Rough figures, taken from calculations and perturbed at random

Formula & Space group & Case & Theory & Remark & Result \\
\hline
ordered Hf$_{0.5}$Zr$_{0.5}$O$_{2}$ & Pc & $\mathrm{Sr_{Hf}}$–$\mathrm{Sr_{Hf}}$ pair, ordered alloy phase & approximate HSE06 & - & binding energy (positive if they attract) (Sr_Hf(-2) + Sr_Hf(0) → Sr_Hf–Sr_Hf(-2)) 0.42 eV \\
monoclinic HfO2 & P21/c & Ba on Hf's site next to Ta on Hf's site & approximate HSE06 & the host may rearrange around Ba_Hf(0) & binding energy (positive if they attract) (between neutral defects) 3.11 eV \\
wurtzite gallium(III) nitride & - & $\mathrm{C_{Ga}}$–$\mathrm{Sc_{Ga}}$ pair & approximate HSE06 & - & binding energy (positive if they attract) (C_Ga(+1) + Sc_Ga(0) + e⁻ → C_Ga–Sc_Ga(0)) 0.45 eV \\
cubic indium sesquioxide & - & $\mathrm{Mo_{In}}$–$\mathrm{H_{i}}$ pair & approximate HSE06 & - & binding energy (positive if they attract) (Mo_In(+1) + H_i(+1) → Mo_In–H_i(+2)) -0.11 eV \\
zinc blende gallium(III) arsenide & - & $\mathrm{Mg_{Ga}}$–$\mathrm{Zn_{Ga}}$ pair & approximate HSE06 & Mg_Ga–Zn_Ga(-1) may not be converged & binding energy (positive if they attract) (Mg_Ga(-1) + Zn_Ga(-1) + h⁺ → Mg_Ga–Zn_Ga(-1)) -0.06 eV \\
4H-SiC & P63mc & Ge on Si's site next to Si on C's site & approximate HSE06 & Ge_Si–Si_C(+1) can rearrange into a lower defect & binding energy (positive if they attract) (Fermi level at the valence band's top) 0.23 eV \\
InGaZnO$_{4}$ (IGZO) & P2/m & $\mathrm{Hf_{In}}$–$\mathrm{V_{Zn}}$ pair, ordered alloy phase & approximate HSE06 & the host may rearrange around Hf_In–v_Zn(+2); a lower state of Hf_In–v_Zn(+2) may be missing; the host may rearrange around v_Zn(+1); a lower state of v_Zn(+1) may be missing & binding energy (positive if they attract) (Fermi level at the valence band's top) -0.5 eV \\
alpha-germanium & - & $\mathrm{Al_{Ge}}$–$\mathrm{Sb_{Ge}}$ pair & approximate HSE06 & - & binding energy (positive if they attract) (Al_Ge(-1) + Sb_Ge(+1) → Al_Ge–Sb_Ge(0)) 0.54 eV \\